# Estimates from a network trained on simulations (not calculations)

We ran ML-r²SCAN on FeCr4Zn3 (space group No. 47) and found that its lowest free-carrier plasma energy is 1.60 eV.
We ran ML-r²SCAN on NiRhGa2 (space group No. 99) and found that its lowest free-carrier plasma energy is 4.56 eV.
When Ba2CuTi6 (space group Amm2) is calculated with ML-r²SCAN, the lowest free-carrier plasma energy is 1.02 eV.
We ran ML-r²SCAN on Sc2CoAl4Si2 (space group No. 139) and found that its lowest free-carrier plasma energy is 1.92 eV.
We ran ML-r²SCAN on Y4RhAu3 (space group No. 99) and found that its lowest free-carrier plasma energy is 4.65 eV.
We ran ML-r2SCAN+rVV10 on VNi3P3 (space group No. 59) and found that its lowest free-carrier plasma energy is 2.11 eV.
When Ni3IrSb (space group No. 11) is calculated with ML-r²SCAN, the lowest free-carrier plasma energy is 2.66 eV.
When La3AgAl3Sr2 (space group No. 189) is calculated with ML-r²SCAN, the lowest free-carrier plasma energy is 1.72 eV.
We ran ML-r²SCAN on LiCu2Ru2PtO7 (space group P2) and found that its lowest free-carrier plasma energy is 0.34 eV.
When La4Sb3S (space group No. 13) is calculated with ML-r²SCAN, the lowest free-carrier plasma energy is 2.86 eV.
When Y3NiRh2In2Sn (space group No. 38) is calculated with ML-r²SCAN, the lowest free-carrier plasma energy is 2.64 eV.
When Ni4Rh3Zn (space group No. 12) is calculated with ML-r²SCAN, the lowest free-carrier plasma energy is 3.96 eV.
When PtV2Se6 (space group No. 12) is calculated with ML-r2SCAN+rVV10, the lowest free-carrier plasma energy is 0.49 eV.
We ran ML-r2SCAN+U on Ni2IrO5 (space group No. 14) and found that its lowest free-carrier plasma energy is 0.76 eV.
When YRh2CrB (space group No. 99) is calculated with ML-r²SCAN, the lowest free-carrier plasma energy is 2.09 eV.
When MgPd4Sb2 (space group No. 136) is calculated with ML-r²SCAN, the lowest free-carrier plasma energy is 3.84 eV.
We ran ML-r²SCAN on Sr2In3Ti4Al (space group P-4m2) and found that its lowest free-carrier plasma energy is 0.76 eV.
When Zr2TiGa2 (space group No. 127) is calculated with ML-r²SCAN, the lowest free-carrier plasma energy is 1.66 eV.
We ran ML-r²SCAN on Hf4Tl2GaN2 (space group No. 187) and found that its lowest free-carrier plasma energy is 2.25 eV.
When CsHfSc2Sn5Sb2 (space group No. 10) is calculated with ML-r²SCAN, the lowest free-carrier plasma energy is 1.37 eV.
When ordered Mg0.2Hg0.8 (space group No. 74) is calculated with ML-r²SCAN, the lowest free-carrier plasma energy is 5.90 eV.
When ScFeGa6 (space group P4/mmm) is calculated with ML-r²SCAN, the lowest free-carrier plasma energy is 3.68 eV.
We ran ML-r2SCAN+rVV10 on Nb3Bi4Se2S8 (space group Cc) and found that its lowest free-carrier plasma energy is 0.58 eV.
We ran ML-r²SCAN on Mn10Ga4Cu3Ni10Ag2 (space group Amm2) and found that its lowest free-carrier plasma energy is 3.11 eV.